Estimated by a model fitted to DFT

[ML-predicted r2SCAN+rVV10] P4/mmm MnPd(110) on P63/mmc MoSe2(0001) (remark: this method failed a lab check: work of separation): interfacial work of separation = 0.96 J/m^2
[ML-predicted r2SCAN+rVV10] Pnma SrCaGe(001) on Pnnm In4Se3(100): interfacial work of separation = 1.29 J/m^2
[ML-predicted r2SCAN+rVV10] Co(0001) on OsO2(110) (rutile structure) (remark: this method has passed no lab check, and failed one on pairs that react): interfacial work of separation = 2.56 J/m^2
[ML-predicted r2SCAN+rVV10] P21/m TaS3(10-2) on P4/mmm CuAu(110): interfacial work of separation = 0.78 J/m^2
[ML-predicted r2SCAN+rVV10] tetragonal copper dialuminide (211)/hexagonal Hf5Al3N(10-11) junction: interfacial work of separation = 3.16 J/m^2
[ML-predicted r2SCAN+rVV10] P63/mmc La(0001) on P63mc ZnS(10-10) (remark: this method failed a lab check: work of separation): interfacial work of separation = 1.89 J/m^2
[ML-predicted r2SCAN+rVV10] tetragonal iron platinum (001)/monoclinic Ta2Se3(10-1) junction: interfacial work of separation = 2.05 J/m^2
[ML-predicted r2SCAN+rVV10] tetragonal NbPd3(001)/orthorhombic InGaN2(010) [wurtzite (10-10)] junction (remark: this method failed a lab check: work of separation): interfacial work of separation = 3.27 J/m^2